Surrogate-model predictions

formula; method; remark; work of separation [J/m²]
cubic NdTe(100) on top of TiO2(100) [P4_2/mnm]; ML-estimated r2SCAN+rVV10; this method failed a lab check: work of separation; 1.31
Pmn21 AgCu2PS4(010) on Pmc21 AlGaN2(010) [wurtzite (10-10)]; ML-estimated r2SCAN+rVV10; -; 0.72
cubic TbHg(100) on top of orthorhombic CaTiO3(010); ML-estimated r2SCAN+rVV10; this method failed a lab check: work of separation; 2.8
orthorhombic CuTe(001) on top of orthorhombic Nb2B3(010); ML-estimated r2SCAN+rVV10; -; 2.04
cubic Ti2C(110) on top of cubic VTc(100); ML-estimated r2SCAN+rVV10; -; 5.03
tetragonal InBi(102) on top of orthorhombic Cu2GeTe3(121); ML-estimated r2SCAN+rVV10; -; 0.61
tetragonal CoPt(001) on top of cubic BaSe(100); ML-estimated r2SCAN+rVV10; this method failed a lab check: work of separation; 1.31
Cr(110) deposited on MnP-type NiSi(011); ML-estimated r2SCAN+rVV10; this method has passed no lab check, and failed one on pairs that react; 3.79
cubic Au(111) on top of rhombohedral CuGaO2(01-12); ML-estimated r2SCAN+rVV10; this method failed a lab check: work of separation; 1
cubic Ag(100) on top of monoclinic NbSb2(20-1); ML-estimated r2SCAN+rVV10; -; 1.6
Fm-3m TaN(100) on I4/mcm Zr2Si(101); ML-estimated r2SCAN+rVV10; -; 2.52
P6/mmm ScB2(0001) on Fm-3m SrF2(111); ML-estimated r2SCAN+rVV10; this method failed a lab check: work of separation; 0.78